Surrogate-model predictions (not calculations):

We ran ML-r2SCAN+rVV10 with HSE06 band edges on ZnS(110) (F-43m) grown on PtO2(010) (Pnnm) and found that its band offset VBM(ZnS) − VBM(PtO2) is 0.1 eV.

We ran ML-r2SCAN+rVV10 with HSE06 band edges on Si3Ge(210) (P-4m2) [diamond structure (310)] grown on Bi2TeO6(010) (Cmce) and found that its band offset VBM(Si3Ge) − VBM(Bi2TeO6) is 2.2 eV.

We ran ML-r2SCAN+rVV10 with HSE06 band edges on ErAuSn(110) (F-43m) grown on Li2O(111) (Fm-3m) (remark: 4f levels left out) and found that its band offset VBM(ErAuSn) − VBM(Li2O) is 3.5 eV.

When P63mc PbI2(0001) [4H polytype] on I41/amd YVO4(100) is calculated with ML-r2SCAN+rVV10 with HSE06 band edges, the band offset VBM(PbI2) − VBM(YVO4) is 2.1 eV.

We ran ML-r2SCAN+rVV10 with HSE06 band edges on Pnma Sr2Ge(100) on Fd-3m C(100), fit 3 and found that its band offset VBM(Sr2Ge) − VBM(C) is 1.1 eV.

When RbErO2(0001) (R-3m) grown on CeO2(111) (Fm-3m) is calculated with ML-r2SCAN+rVV10 with HSE06 band edges (remark: 4f levels left out), the band offset VBM(RbErO2) − VBM(CeO2) is 2.1 eV.

When GeSe(100) (Pnma) grown on SiGe(110) (F-43m) is calculated with ML-r2SCAN+rVV10 with HSE06 band edges, the band offset VBM(GeSe) − VBM(SiGe) is -0.5 eV.

When InP(100) (F-43m) grown on In4Sn3O12(01-1) (P-1) is calculated with ML-r2SCAN+rVV10 with HSE06 band edges, the band offset VBM(InP) − VBM(In4Sn3O12) is 2.6 eV.

We ran ML-r2SCAN+rVV10 with HSE06 band edges on InGaZnO4(11-20) (R3m) grown on SrTiO3(100) (Pm-3m) and found that its band offset VBM(InGaZnO4) − VBM(SrTiO3) is -0.1 eV.

We ran ML-r2SCAN+rVV10 with HSE06 band edges on Fm-3m BaF2(110) on P-3m1 BaMg2P2(0001), fit 2 and found that its band offset VBM(BaF2) − VBM(BaMg2P2) is -5.9 eV.

We ran ML-r2SCAN+rVV10 with HSE06 band edges on ScAlN2(010) (Pmc21) [wurtzite (10-10)] grown on RbN3(112) (I4/mcm), coincidence cell 4 and found that its band offset VBM(ScAlN2) − VBM(RbN3) is 2.0 eV.

We ran ML-r2SCAN+rVV10 with HSE06 band edges on InN(10-10) (P63mc) grown on BiFeO3(11-20) (R3c) and found that its band offset VBM(InN) − VBM(BiFeO3) is 0.8 eV.